# Values estimated by a neural network (not simulated directly)

Task: estimate the ML-HSE06+D3 result for monoclinic CF7P [P2_1/c].
Answer: estimated band-gap energy 9.72 eV

Q: What does ML-r²SCAN with HSE06 band edges give for the point defect Cl_S in triclinic zinc disulfate [P-1] (remark: further charges may be stable)?
A: The (+1/0) donor level above the valence band is 3.01 eV.

Task: estimate the ML-r2SCAN result for La on top of amorphous Al2O3, with 2 O/nm² at the interface (remark: a learned potential made the glass).
Answer: unrelaxed work of separation 3.31 J/m²

Q: What does ML-r2SCAN give for tetragonal AgMg31O32 [P4/mmm]?
A: The ΔH_f is -2.88 eV atom⁻¹.

Q: What does ML-r2SCAN give for rhombohedral Ba24O64Sb15Se [R3m]?
A: The ΔH_f is -2.35 eV atom⁻¹.

Q: What does ML-r2SCAN give for tetragonal Mg2MnSi2 [P4/nmm]?
A: The plasma frequency ω_p is 3.20 eV.

Q: What does ML-r²SCAN with hybrid band edges give for the amorphous P2Si2O9/4H-SiC interface (remark: a learned potential made the glass; this method failed a lab check)?
A: The E_c(P2Si2O9) - E_c(4H-SiC) is 4.16 eV.

Q: What does ML-r²SCAN+rVV10 give for rhombohedral Ba8Pt3Zn [R-3m]?
A: The bulk modulus B is 13.3 GPa.

Q: What does ML-HSE06 give for a monoclinic CuNiO12V4(100) slab [C2] (from the bulk band edges)?
A: The ionization potential is 9.26 eV.

Q: What does ML-HSE06 + spin-orbit coupling give for the Si1−xGex (x = 0.15625)/Si1−xGex (x = 0.5) interface, coherently strained to (001)-oriented Si0.4375Ge0.5625 (remark: this method failed a lab check)?
A: The E_v(Si0.84375Ge0.15625) - E_v(Si0.5Ge0.5) is -0.17 eV.

Task: estimate the ML-HSE06 result for a-SiAlScOxNy (Si:Al:Sc = 74:17:9, O:N = 66:34) (remark: a learned potential made the glass).
Answer: estimated energy gap including band tails 4.29 eV

Q: What does ML-r²SCAN+rVV10 give for amorphous Cu56H44 at 2.268 g/cm³ (remark: a learned potential made the glass)?
A: The formation energy per atom (E_form) is 0.24 eV atom⁻¹.

Q: What does ML-r2SCAN give for rhombohedral AsKTe [R-3m]?
A: The optical dielectric constant calculated with r2SCAN is 6.66.

Q: What does ML-r²SCANh give for tetragonal barium molybdate [I4_1/a]?
A: The electronic contribution to the dielectric constant is 3.26.

Q: What does ML-r2SCAN give for monoclinic Cr3Hf4K2O24Si3 [C2]?
A: The static dielectric constant κ is 10.3.

Task: estimate the ML-r²SCAN+rVV10 result for hexagonal Bi3In3Se8Zr [P-62m].
Answer: plasma frequency ω_p 0.77 eV

Task: estimate the ML-r2SCAN result for the Fe–Ir antisite pair in cubic FeIr [Pm-3m] (charge: 0).
Answer: total energy change on exchanging the positions of two nearby atoms 0.85 eV

Task: estimate the ML-r²SCAN+rVV10 result for orthorhombic C18H13AuFAs [Cmcm].
Answer: valence-band hole effective mass 4.0 m_0

Q: What does ML-r2SCAN give for Al3Pt on top of amorphous Al2O3, with 4.5 O/nm² at the interface (remark: a learned potential made the glass; this method failed a lab check)?
A: The EWF is 3.66 eV.

Q: What does ML-r²SCAN+rVV10 give for a-Ga7Mg9Si14Te70 (remark: a learned potential made the glass)?
A: The tensile modulus is 20.8 GPa.

Task: estimate the ML-r²SCAN+rVV10 with HSE06 band edges result for a Pmmn Ag3Sn(001) contact to C2/c Al2Ge2O7(100) (remark: this method failed a lab check).
Answer: electron Schottky barrier 1.88 eV

Task: estimate the ML-r²SCAN+rVV10 with HSE06 band edges result for Fm-3m SrO(100) on Fm-3m PbS(110).
Answer: E_v(SrO) - E_v(PbS) -1.67 eV

Task: estimate the ML-r2SCAN result for orthorhombic C2CoCu4 [Cmcm].
Answer: plasma frequency ω_p 3.12 eV

Q: What does ML-r²SCAN+rVV10 give for RuAl(110) bonded to CaTiO3(100) (orthorhombic perovskite type) (remark: this method failed a lab check)?
A: The ideal work of separation (W_sep) is 1.36 J/m².